Predictions of a model fitted to DFT (not simulated directly)

ML-r²SCAN run on amorphous S69Na23B8 oxide (remark: a learned potential made the glass) finished: dielectric constant κ (static) = 5.70
ML-r²SCAN run on amorphous Ta83Cu14W3 oxide (remark: a learned potential made the glass) finished: dielectric constant κ (static) = 18.9
ML-r²SCAN run on niobium pentoxide glass (remark: a learned potential made the glass) finished: dielectric constant κ (static) = 24.8
ML-r²SCAN run on Al0.43Ta0.36Zr0.21O1.96 glass (remark: a learned potential made the glass) finished: dielectric constant κ (static) = 14.9
ML-r²SCAN run on Sn0.52Si0.31Ba0.17O1.83 glass (remark: a learned potential made the glass) finished: dielectric constant κ (static) = 10.8
ML-r²SCAN run on amorphous Bi77Te23 oxide (remark: a learned potential made the glass) finished: dielectric constant κ (static) = 26.6
ML-r²SCAN run on amorphous Au51Hf49 oxide (remark: a learned potential made the glass) finished: dielectric constant κ (static) = 18.0
ML-r²SCAN run on As0.67Ta0.26Mg0.07 glass (remark: a learned potential made the glass) finished: dielectric constant κ (static) = 18.4
ML-r²SCAN run on Hf0.61Y0.39O1.8 glass (remark: a learned potential made the glass) finished: dielectric constant κ (static) = 19.3
ML-r²SCAN run on amorphous Hf53Ti47 oxide (remark: a learned potential made the glass) finished: dielectric constant κ (static) = 23.4
ML-r²SCAN run on hafnium lanthanum oxynitride glass (La/(Hf+La) = 0.26, N/(N+O) = 0.46) (remark: a learned potential made the glass) finished: dielectric constant κ (static) = 24.7
ML-r²SCAN run on Ti0.56Ga0.35Zn0.09O1.74 glass (remark: a learned potential made the glass) finished: dielectric constant κ (static) = 20.7
ML-r²SCAN run on In0.39Si0.28Sn0.17Al0.16O1.72 glass (remark: a learned potential made the glass) finished: dielectric constant κ (static) = 10.8
ML-r²SCAN run on Ge0.48Si0.34Se0.18 glass (remark: a learned potential made the glass) finished: dielectric constant κ (static) = 17.1
ML-r²SCAN run on amorphous Zn77In23 oxide (remark: a learned potential made the glass) finished: dielectric constant κ (static) = 13.3
ML-r²SCAN run on amorphous Hf57Ti18Ge13Zr12 oxide (remark: a learned potential made the glass) finished: dielectric constant κ (static) = 19.1